Machine-learning estimates, not calculations

Crystal & Functional & Remark & Result \\
\hline
tetragonal Co2B (110)/cubic CoAl (110) interface & ML-r²SCAN+rVV10 & - & ideal work of separation (W_sep) 4.58 J m-2 \\
cubic LaNi2 (100)/cubic ScB12 (110) interface & ML-r²SCAN+rVV10 & - & ideal work of separation (W_sep) 3.76 J m-2 \\
RuAl (110)/TaN-terminated Ta2N (11−21) & ML-r²SCAN+rVV10 & this method has passed no lab check, and failed one on pairs that react & separation work 4.36 J m-2 \\
Ce (111)/TaN-terminated Ta2N (10−11) & ML-r²SCAN+rVV10 & this method has passed no lab check, and failed one on pairs that react & separation work 3.08 J m-2 \\
rhombohedral RbTbSe2 (11-20)/4H-CdBr2 (0001) [4H polytype] interface & ML-r²SCAN+rVV10 & - & ideal work of separation (W_sep) 0.29 J m-2 \\
SiO2 (101) [P4_12_12]/trigonal MgBe2N2 (0001) interface & ML-r²SCAN+rVV10 & - & ideal work of separation (W_sep) 1.8 J m-2 \\
D03 LaMg3 (110)/C15 YRh2 (110) interface & ML-r²SCAN+rVV10 & - & ideal work of separation (W_sep) 3.13 J m-2 \\
orthorhombic TiSi (001)/hexagonal WS2 (0001) interface & ML-r²SCAN+rVV10 & this method failed a lab check: work of separation & ideal work of separation (W_sep) 0.57 J m-2 \\
tetragonal Cu2HgSiTe4 (001)/tetragonal SnF4 (001) interface & ML-r²SCAN+rVV10 & - & ideal work of separation (W_sep) 0.22 J m-2 \\
AlB2-type ThNi2 (0001)/tetragonal Ti2N (111) interface & ML-r²SCAN+rVV10 & - & ideal work of separation (W_sep) 4.27 J m-2 \\
P63/mmc La(0001) on P63/mcm Zr5Si3(10-11) & ML-r²SCAN+rVV10 & - & ideal work of separation (W_sep) 2.59 J m-2 \\
cubic C (100)/antiperovskite K3AuO (110) interface & ML-r²SCAN+rVV10 & - & ideal work of separation (W_sep) 1.06 J m-2 \\
C2/m Pt3Si(10-1) on P63/mmc Be(0001) & ML-r²SCAN+rVV10 & - & ideal work of separation (W_sep) 3.33 J m-2 \\
rhombohedral Ti8C5 (0001)/cubic CeO2 (111) interface & ML-r²SCAN+rVV10 & this method failed a lab check: work of separation & ideal work of separation (W_sep) 3.86 J m-2 \\
B27-TiB (001)/cubic ZrO2 (111) interface & ML-r²SCAN+rVV10 & this method failed a lab check: work of separation & ideal work of separation (W_sep) 2.18 J m-2 \\
CsCl-type TbZn (110)/cubic Pd13Te3 (100) interface & ML-r²SCAN+rVV10 & - & ideal work of separation (W_sep) 3.37 J m-2 \\
hexagonal Pt2B (10-10)/cubic SrHg (100) interface & ML-r²SCAN+rVV10 & - & ideal work of separation (W_sep) 2.64 J m-2 \\
Imm2 SrSi6N8(110) on Pa-3 ZnSe2(110) & ML-r²SCAN+rVV10 & - & ideal work of separation (W_sep) 1.69 J m-2 \\
rhombohedral Bi (01-12)/tetragonal Ga2AsP (100) [zincblende (110)] interface & ML-r²SCAN+rVV10 & this method failed a lab check: work of separation & ideal work of separation (W_sep) 0.7 J m-2 \\
Pnma SrTa2O6(100) on Pm-3m SrTiO3(100) & ML-r²SCAN+rVV10 & - & ideal work of separation (W_sep) 1.36 J m-2 \\
antifluorite Ir2P (110)/cubic ScNiBi (110) interface & ML-r²SCAN+rVV10 & this method failed a lab check: work of separation & ideal work of separation (W_sep) 2.74 J m-2 \\
orthorhombic Pb3O4 (100)/cubic CdSe (110) interface & ML-r²SCAN+rVV10 & - & ideal work of separation (W_sep) 0.37 J m-2 \\
Pm-3m YZn(111) on Fm-3m Au(111) & ML-r²SCAN+rVV10 & - & ideal work of separation (W_sep) 3.35 J m-2 \\
Fm-3m CaF2(111) on Fm-3m Tl2PtCl6(111) & ML-r²SCAN+rVV10 & - & ideal work of separation (W_sep) 0.35 J m-2 \\
β-Mn-type Mo3Al2C (110)/half-Heusler LiZnP (110) interface & ML-r²SCAN+rVV10 & this method failed a lab check: work of separation & ideal work of separation (W_sep) 1.98 J m-2 \\
cubic InSb (110)/β-BeO2H2 (001) interface & ML-r²SCAN+rVV10 & - & ideal work of separation (W_sep) 0.34 J m-2 \\
hexagonal MnBi (10-10)/L12 ThRh3 (100) interface & ML-r²SCAN+rVV10 & - & ideal work of separation (W_sep) 3.44 J m-2 \\
Pmmn TaNi3(010) on P63/mmc Hf(10-11) & ML-r²SCAN+rVV10 & - & ideal work of separation (W_sep) 5.36 J m-2 \\
fcc Cu (111)/tetragonal CuGaSe2 (110) interface & ML-r²SCAN+rVV10 & this method failed a lab check: work of separation & ideal work of separation (W_sep) 1.46 J m-2 \\
cubic CsPbBr3 (110)/tetragonal AgLaOS (102) interface & ML-r²SCAN+rVV10 & - & ideal work of separation (W_sep) 0.42 J m-2 \\
Ibam SiSe2(110) on R-3c TeO3(01-12) & ML-r²SCAN+rVV10 & - & ideal work of separation (W_sep) 0.61 J m-2 \\
hexagonal PtSn (10-10)/tetragonal FePt (100) interface & ML-r²SCAN+rVV10 & - & ideal work of separation (W_sep) 2.67 J m-2 \\